Machine-learning estimates, not calculations

{"formula": "HfZrO₄", "sg": "Pc, monoclinic", "case": "Zn_Hf–Re_Zr, ordered alloy", "xc": "estimated HSE06", "binding energy (positive if they attract) (Re_Zr(-1) + Zn_Hf(-2) → Re_Zr–Zn_Hf(-3)) [eV]": -0.04}
{"formula": "cubic Y2O3", "sg": "Ia-3", "case": "P on O's site next to interstitial Cu", "xc": "ML-estimated HSE06", "binding energy (positive if they attract) (between neutral defects) [eV]": 3.37}
{"formula": "bixbyite In₂O₃", "sg": "Ia3̄, cubic", "case": "Fe_In–Ca_In", "xc": "ML-HSE06", "binding energy (positive if they attract) (Fermi level at the host's own trapped hole's level) [eV]": 0.3}
{"formula": "alpha-Al₂O₃", "case": "In_Al–C_Al", "xc": "ML-predicted HSE06", "binding energy (positive if they attract) (Fermi level at mid-gap) [eV]": 0.42}
{"formula": "β-Si₃N₄", "sg": "P6₃/m, hexagonal", "case": "N_Si–La_Si", "xc": "surrogate HSE06", "binding energy (positive if they attract) (La_Si(0) + N_Si(+1) → La_Si–N_Si(+1)) [eV]": 2.02}
{"formula": "α-quartz SiO2", "sg": "P3221", "case": "Be on Si's site next to C on O's site", "xc": "ML-predicted HSE06", "binding energy (positive if they attract) (Be_Si(-2) + C_O(0) → Be_Si–C_O(-2)) [eV]": -0.25}
{"formula": "InGaZnO4", "sg": "P2/m", "case": "Cd on Ga's site next to Re on Zn's site, an ordered alloy", "xc": "ML-estimated HSE06", "binding energy (positive if they attract) (Cd_Ga(-1) + Re_Zn(+4) → Cd_Ga–Re_Zn(+3)) [eV]": 1.3}
{"formula": "beta-Ga2O3", "sg": "C2/m", "case": "Cd on Ga's site next to Lu on Ga's site", "xc": "ML-estimated HSE06", "binding energy (positive if they attract) (Cd_Ga(-1) + Lu_Ga(0) → Cd_Ga–Lu_Ga(-1)) [eV]": 0.04}
{"formula": "cuprite (Cu₂O)", "case": "Te_O–Ca_Cu", "xc": "estimated HSE06", "binding energy (positive if they attract) (Ca_Cu(+1) + Te_O(0) → Ca_Cu–Te_O(+1)) [eV]": 0.29}
{"formula": "4H-SiC", "case": "Ti_Si–Se_Si", "xc": "ML-predicted HSE06", "binding energy (positive if they attract) (Se_Si(+1) + Ti_Si(0) → Se_Si–Ti_Si(+1)) [eV]": 0.3}
{"formula": "m-HfO₂", "case": "Sc_Hf–Li_Hf", "xc": "estimated HSE06", "binding energy (positive if they attract) (Li_Hf(+1) + Sc_Hf(0) → Li_Hf–Sc_Hf(+1)) [eV]": 0.77}
{"formula": "GaN", "case": "Hᵢ–Be_Ga", "xc": "ML-predicted HSE06", "binding energy (positive if they attract) (between neutral defects) [eV]": 4.43}
{"formula": "monoclinic ZrO₂", "sg": "P2₁/c, monoclinic", "case": "In_Zr–C_O", "xc": "estimated HSE06", "binding energy (positive if they attract) (C_O(-2) + In_Zr(-1) → C_O–In_Zr(-3)) [eV]": -0.18}
{"formula": "2H-WS2", "sg": "P63/mmc", "case": "Sb on W's site next to interstitial Cu", "xc": "surrogate HSE06", "binding energy (positive if they attract) (Fermi level at the valence band's top) [eV]": 0.56}
{"formula": "anatase (TiO₂)", "case": "Zn_Ti–Y_Ti", "xc": "ML-estimated HSE06", "binding energy (positive if they attract) (Y_Ti(+1) + Zn_Ti(0) → Y_Ti–Zn_Ti(+1)) [eV]": 0.69}
{"formula": "ZnSe", "case": "Ca_Zn–Ag_Zn", "xc": "surrogate HSE06", "binding energy (positive if they attract) (Ag_Zn(-1) + Ca_Zn(0) → Ag_Zn–Ca_Zn(-1)) [eV]": 0.04}
{"formula": "cubic CeO₂", "case": "La_Ce–Be_Ce", "xc": "ML-HSE06", "binding energy (positive if they attract) (Be_Ce(+1) + La_Ce(-1) → Be_Ce–La_Ce(0)) [eV]": 0.95}
{"formula": "ZnO", "case": "Nb_Zn–Cu_Zn", "xc": "ML-estimated HSE06", "binding energy (positive if they attract) (Cu_Zn(0) + Nb_Zn(+1) + e⁻ → Cu_Zn–Nb_Zn(0)) [eV]": 0.6}
{"formula": "Ge", "case": "Te_Ge–Te_Ge", "xc": "surrogate HSE06", "binding energy (positive if they attract) (Fermi level at the conduction band's bottom) [eV]": -0.13}
{"formula": "diamond cubic Si", "sg": "Fd-3m", "case": "P on Si's site next to interstitial H", "xc": "surrogate HSE06", "binding energy (positive if they attract) (P_Si(+1) + H_i(-1) → P_Si–H_i(0)) [eV]": 0.95}
{"formula": "2H-MoS2", "sg": "P63/mmc", "case": "Nb on Mo's site next to Sc on Mo's site", "xc": "estimated HSE06", "binding energy (positive if they attract) (Nb_Mo(-1) + Sc_Mo(-1) → Nb_Mo–Sc_Mo(-2)) [eV]": -0.52}
{"formula": "AlN", "case": "Nb_Al–Cl_N", "xc": "estimated HSE06", "binding energy (positive if they attract) (Cl_N(+2) + Nb_Al(0) → Cl_N–Nb_Al(+2)) [eV]": 0.69}
{"formula": "zinc-blende ZnS", "sg": "F-43m", "case": "C on S's site next to Na on Zn's site", "xc": "ML-predicted HSE06", "binding energy (positive if they attract) (Fermi level at the conduction band's bottom) [eV]": -1.11}
{"formula": "GaSb", "case": "Zn_Ga–Mg_Ga", "xc": "surrogate HSE06", "binding energy (positive if they attract) (Mg_Ga(-1) + Zn_Ga(-1) → Mg_Ga–Zn_Ga(-2)) [eV]": -0.25}